{"formula": "tetragonal SnTeMnO6", "sg": "P4_2nm, no. 102", "xc": "ML-r2SCAN+U shifted to the HSE06 gap", "ideal solar cell efficiency η (thickness L = 0.5 μm, direct absorption) [%]": 13.0}
{"formula": "monoclinic ZnMnTi(PO4)3", "sg": "Cc, no. 9", "xc": "ML-r2SCAN+U shifted to the HSE06 gap", "ideal solar cell efficiency η (thickness L = 0.5 μm, direct absorption) [%]": 5.3}